According to ML-r²SCAN+rVV10 with HSE06 band edges, Sb(0001)/monolayer InSe (remark: this method failed a lab check) has an n-type Schottky barrier height of 0.39 eV. According to ML-r²SCAN+rVV10 with HSE06 band edges, Co(0001)/monolayer PdS2 (remark: this method failed a lab check) has an n-type Schottky barrier height of 0.76 eV. At the ML-r²SCAN+rVV10 with HSE06 band edges level, monolayer PtTe2 on Re(10-10) (remark: this method failed a lab check) shows an n-type Schottky barrier height of 1.15 eV. At the ML-r²SCAN+rVV10 with HSE06 band edges level, Sb(01-12)/monolayer PdS2 (remark: this method failed a lab check) shows an n-type Schottky barrier height of 0.48 eV. According to ML-r²SCAN+rVV10 with HSE06 band edges, As(01-12)/monolayer α-In2Se3 (octahedral In down) (remark: this method failed a lab check) has an n-type Schottky barrier height of -0.33 eV. According to ML-r²SCAN+rVV10 with HSE06 band edges, Tl(10-10)/monolayer HfS2 (remark: this method failed a lab check) has an n-type Schottky barrier height of 0.24 eV. At the ML-r²SCAN+rVV10 with HSE06 band edges level, HfSiS/monolayer WSSe (Se side down) (remark: this method failed a lab check) shows an n-type Schottky barrier height of 1.48 eV. According to ML-r²SCAN+rVV10 with HSE06 band edges, Ru(0001)/monolayer MoSSe (S side down) (remark: this method failed a lab check) has an n-type Schottky barrier height of 0.64 eV. According to ML-r²SCAN+rVV10 with HSE06 band edges, TiC(100)/monolayer Bi2Te3 (remark: this method failed a lab check) has an n-type Schottky barrier height of -0.48 eV. According to ML-r²SCAN+rVV10 with HSE06 band edges, W(110)/monolayer MoS2 (remark: this method failed a lab check) has an n-type Schottky barrier height of 0.79 eV. At the ML-r²SCAN+rVV10 with HSE06 band edges level, monolayer InSe on Ag(110) (remark: this method failed a lab check) shows an n-type Schottky barrier height of 0.10 eV. According to ML-r²SCAN+rVV10 with HSE06 band edges, monolayer MoSSe (S side down) on Td-WTe2 (remark: this method failed a lab check) has an n-type Schottky barrier height of 0.33 eV. At the ML-r²SCAN+rVV10 with HSE06 band edges level, monolayer α-In2Se3 (octahedral In down) on Os(0001) (remark: this method failed a lab check) shows an n-type Schottky barrier height of -0.21 eV. According to ML-r²SCAN+rVV10 with HSE06 band edges, Zn(0001)/monolayer phosphorene (remark: this method failed a lab check) has an n-type Schottky barrier height of 0.35 eV. At the ML-r²SCAN+rVV10 with HSE06 band edges level, Cd(10-10)/monolayer ZrSe2 (remark: this method failed a lab check) shows an n-type Schottky barrier height of 0.23 eV. According to ML-r²SCAN+rVV10 with HSE06 band edges, Ag(100)/monolayer MoTe2 (remark: this method failed a lab check) has an n-type Schottky barrier height of 0.47 eV. According to ML-r²SCAN+rVV10 with HSE06 band edges, monolayer BiOBr on Tl(10-10) (remark: this method failed a lab check) has an n-type Schottky barrier height of -0.48 eV. According to ML-r²SCAN+rVV10 with HSE06 band edges, Ru(11-20)/monolayer SnS2 (remark: this method failed a lab check) has an n-type Schottky barrier height of 0.73 eV. According to ML-r²SCAN+rVV10 with HSE06 band edges, Rh(100)/monolayer BiOCl (remark: this method failed a lab check) has an n-type Schottky barrier height of -0.17 eV. According to ML-r²SCAN+rVV10 with HSE06 band edges, monolayer PtTe2 on VSe2 (remark: this method failed a lab check) has an n-type Schottky barrier height of 0.83 eV. According to ML-r²SCAN+rVV10 with HSE06 band edges, WSi2(110)/monolayer α-In2Se3 (tetrahedral In down) (remark: this method failed a lab check) has an n-type Schottky barrier height of 0.15 eV. At the ML-r²SCAN+rVV10 with HSE06 band edges level, Ru(0001)/monolayer ZrS3 (remark: this method failed a lab check) shows an n-type Schottky barrier height of 0.19 eV. At the ML-r²SCAN+rVV10 with HSE06 band edges level, Cd(0001)/monolayer Sb2Te3 (remark: this method failed a lab check) shows an n-type Schottky barrier height of -0.31 eV. At the ML-r²SCAN+rVV10 with HSE06 band edges level, RhTe2/monolayer SnO (remark: this method failed a lab check) shows an n-type Schottky barrier height of 2.22 eV. At the ML-r²SCAN+rVV10 with HSE06 band edges level, HfN(100)/monolayer MoSe2 (remark: this method failed a lab check) shows an n-type Schottky barrier height of 0.45 eV. At the ML-r²SCAN+rVV10 with HSE06 band edges level, PtTe/monolayer PtTe2 (remark: this method failed a lab check) shows an n-type Schottky barrier height of 0.79 eV. At the ML-r²SCAN+rVV10 with HSE06 band edges level, monolayer α-In2Se3 (octahedral In down) on V(110) (remark: this method failed a lab check) shows an n-type Schottky barrier height of 0.38 eV. At the ML-r²SCAN+rVV10 with HSE06 band edges level, As(01-12)/monolayer HfS2 (remark: this method failed a lab check) shows an n-type Schottky barrier height of 0.25 eV. According to ML-r²SCAN+rVV10 with HSE06 band edges, Sn(100)/monolayer GaS (remark: this method failed a lab check) has an n-type Schottky barrier height of 0.67 eV. At the ML-r²SCAN+rVV10 with HSE06 band edges level, Pt(111)/monolayer SnO (remark: this method failed a lab check) shows an n-type Schottky barrier height of 1.79 eV. At the ML-r²SCAN+rVV10 with HSE06 band edges level, Au(110)/monolayer BiOBr (remark: this method failed a lab check) shows an n-type Schottky barrier height of -0.28 eV. According to ML-r²SCAN+rVV10 with HSE06 band edges, VTe2/monolayer PdSe2 (remark: this method failed a lab check) has an n-type Schottky barrier height of 1.18 eV.